Machine-learning estimates, not calculations

With ML-HSE06, we obtain for the Cu–O complex (Cuᵢ–Oᵢ) in α-quartz silicon dioxide (space group P3₂21) (remark: shallow levels aren't counted) a charge-state transition level (-1/-3) referenced to the VBM of 7.68 eV.

With ML-estimated HSE06, we obtain for the F interstitial complexed with the vanadium interstitial in zinc(II) oxide (remark: shallow levels aren't counted) a charge-state transition level (+2/+1) referenced to the VBM of 1.68 eV.

With ML-estimated HSE06, we obtain for the Al–Pd complex (Al_Si–Pd_Si) in elemental silicon (remark: shallow levels aren't counted) a charge-state transition level (0/-1) referenced to the VBM of 0.69 eV.

Calculations on the Mg–Te complex (Mg_C–Te_C) in diamond (carbon) with surrogate HSE06 (remark: shallow levels aren't counted) yield a charge-state transition level (+1/0) referenced to the VBM of 2.47 eV.

Calculations on the P–Li complex (P_Ga–Liᵢ) in CuAu-I ordered In₀.₅Ga₀.₅As (compositionally ordered alloy) with ML-HSE06 (remark: shallow levels aren't counted) yield a charge-state transition level (+3/+1) referenced to the VBM of 0.04 eV.

With ML-predicted HSE06, we obtain for the Cl–Ti complex (Cl_O–Ti_Ge) in α-quartz germanium oxide (remark: shallow levels aren't counted) a charge-state transition level (+1/0) referenced to the VBM of 5.12 eV.

Calculations on Na on Hf's site next to Sn on Hf's site in monoclinic HfO2 (space group P21/c) with ML-HSE06 (remark: shallow levels aren't counted) yield a charge-state transition level (0/-1) referenced to the VBM of 0.85 eV.

With surrogate HSE06, we obtain for the Be–vacancy complex (Be_Zr–V_Zr) in ordered Hf₀.₅Zr₀.₅O₂ (space group Pc) (compositionally ordered alloy) (remark: shallow levels aren't counted) a charge-state transition level (-4/-6) referenced to the VBM of 2.46 eV.